The material of interest, GeTbRu, has an ML-estimated Debye temperature of 374 K.

The material of interest, Er21Pt8Sn7C12, has an ML-estimated Debye temperature of 332 K.

The material of interest, Cu2SnPbS4, has an ML-estimated Debye temperature of 209 K.

The material of interest, GdO2, has an ML-estimated Debye temperature of 315 K.